Rough figures, taken from calculations and perturbed at random

| Compound | System | Functional | Remark | Result |
|---|---|---|---|---|
| monoclinic HfO2 | interstitial H next to interstitial N | approximate HSE06 | H_i–N_i(-2) can rearrange into a lower defect; the host may rearrange around H_i–N_i(-2); H_i–N_i can rearrange into a lower defect; N_i(-3) can rearrange into a lower defect; the host may rearrange around N_i(-3); N_i can rearrange into a lower defect | binding energy for H_i(+1) + N_i(-3) → H_i–N_i(-2) 1.56 eV |
| wurtzite GaN | Zn-on-Ga substitution adjacent to substitutional Al on the Ga site | approximate HSE06 | - | binding energy (Fermi level at the valence band's top) 0.23 eV |
| θ-Al2O3 | F on O's site next to F on O's site | approximate HSE06 | - | energy released by the reaction F_O(-1) + F_O(0) → F_O–F_O(-1) 1.24 eV |
| baddeleyite (ZrO2) | Hf substituting for Zr paired with substitutional Si on the Zr sublattice | approximate HSE06 | - | transition level for 0/-1 relative to the VBM 4.48 eV |